1. Sc₂SiTe (R3̄m), (101̄4) surface plane: an ML model of the study of adsorption in HSE06+D4 (starting from r2SCAN+rVV10's structures) adsorption energy ΔE_S calculated with HSE06+D4 -1.80 eV
2. Tb₂Pd₁₃Se₃O (R3̄m), (101̄4) surface plane: ML-r2SCAN E_vac − E_F 4.60 eV
3. cubic BN(100) deposited on rhombohedral Ga₂O₃(0001): ML-r2SCAN+rVV10 (remark: this method failed a lab check) W_sep 2.43 J/m²
4. amorphous Sn55B45 oxynitride with 59% N: ML-r2SCAN+rVV10 (remark: a learned potential made the glass) mass density (ρ) 4.90 g/cm^3